Estimates from a network trained on simulations for materials that may not exist (not calculations).

We ran ML-r2SCAN on Co and Ir on each other's sites in CaIr2Co2 (space group Fddd) (charge: 0) and found that its formation energy of a pair of neighbouring anti-site defects is 0.06 eV. We ran ML-r2SCAN on the In_P + P_In antisite pair in InP (space group #186) (charge: 0) and found that its formation energy of a pair of neighbouring anti-site defects is 3.72 eV. When the Cu_Zr + Zr_Cu antisite pair in Zr4CuP (space group #124) (charge: 0) is calculated with ML-r2SCAN, the formation energy of a pair of neighbouring anti-site defects is 2.25 eV. We ran ML-r2SCAN+rVV10 on the Zn_Sr + Sr_Zn antisite pair in SrZnP14 (space group #62) (charge: 0) and found that its formation energy of a pair of neighbouring anti-site defects is 2.36 eV. We ran ML-r2SCAN on the H_Ho + Ho_H antisite pair in C9H10HoN3O9 (space group #2) (charge: 0) and found that its formation energy of a pair of neighbouring anti-site defects is 2.38 eV. When the Ga_Ca + Ca_Ga antisite pair in Ca4GaSb (space group #62) (charge: 0) is calculated with ML-r2SCAN, the formation energy of a pair of neighbouring anti-site defects is 2.56 eV. We ran ML-r2SCAN on the Cu_Zn + Zn_Cu antisite pair in Ba3CuZn3 (space group #12) (charge: 0) and found that its formation energy of a pair of neighbouring anti-site defects is -0.04 eV. When the Li_Er + Er_Li antisite pair in LiErO2 (space group #141) (charge: 0) is calculated with ML-r2SCAN, the formation energy of a pair of neighbouring anti-site defects is 1.35 eV. When the Mo_B + B_Mo antisite pair in MoRe2B6 (space group #63) (charge: 0) is calculated with ML-r2SCAN, the formation energy of a pair of neighbouring anti-site defects is 6.00 eV. When In and Fe on each other's sites in La3FeInS7 (space group P63) (charge: 0) is calculated with ML-r2SCAN+rVV10, the formation energy of a pair of neighbouring anti-site defects is 0.80 eV. We ran ML-r2SCAN on the Sn_Zr + Zr_Sn antisite pair in Zr2SnO (space group #53) (charge: 0) and found that its formation energy of a pair of neighbouring anti-site defects is 3.69 eV. We ran ML-r2SCAN+rVV10 on Mg and Sb on each other's sites in Mg2Sb2Te5 (space group P-3m1) (charge: 0) and found that its formation energy of a pair of neighbouring anti-site defects is 0.07 eV. We ran ML-r2SCAN on Na and Ta on each other's sites in Ta3NaC2 (space group P63/mmc) (charge: 0) and found that its formation energy of a pair of neighbouring anti-site defects is 3.63 eV. We ran ML-r2SCAN on the V–Te antisite pair in Dy5V2Te (space group #140) (charge: 0) and found that its formation energy of a pair of neighbouring anti-site defects is 1.49 eV. We ran ML-r2SCAN on Co and Re on each other's sites in Co2ReGa (space group Fm-3m) (charge: 0) and found that its formation energy of a pair of neighbouring anti-site defects is 0.44 eV. When the Ca_Sr + Sr_Ca antisite pair in SrCaPbO3 (space group #12) (charge: 0) is calculated with ML-r2SCAN, the formation energy of a pair of neighbouring anti-site defects is -0.19 eV. We ran ML-r2SCAN on B and V on each other's sites in MgVB3 (space group Cmcm) (charge: 0) and found that its formation energy of a pair of neighbouring anti-site defects is 5.91 eV. When the Ba_Pt + Pt_Ba antisite pair in BaPt2P2 (space group #166) (charge: 0) is calculated with ML-r2SCAN, the formation energy of a pair of neighbouring anti-site defects is 4.74 eV. We ran ML-r2SCAN on the Ga_Ag + Ag_Ga antisite pair in AgGaSe2 (space group #122) (charge: 0) and found that its formation energy of a pair of neighbouring anti-site defects is 1.20 eV. We ran ML-r2SCAN on the V–Cu antisite pair in BiCu2VO6 (space group #2) (charge: 0) and found that its formation energy of a pair of neighbouring anti-site defects is 2.25 eV. We ran ML-r2SCAN on Ru and Hf on each other's sites in Hf2RuSi2 (space group Cmc21) (charge: 0) and found that its formation energy of a pair of neighbouring anti-site defects is 2.78 eV. When the W_Y + Y_W antisite pair in Y2W2O7 (space group #88) (charge: 0) is calculated with ML-r2SCAN+U, the formation energy of a pair of neighbouring anti-site defects is 2.75 eV. When the Bi_Y + Y_Bi antisite pair in YBi (space group #225) (charge: 0) is calculated with ML-r2SCAN+rVV10, the formation energy of a pair of neighbouring anti-site defects is 7.97 eV. We ran ML-r2SCAN+rVV10 on Eu and Ca on each other's sites in EuCaSe (space group P4/nmm) (charge: 0) and found that its formation energy of a pair of neighbouring anti-site defects is 0.54 eV.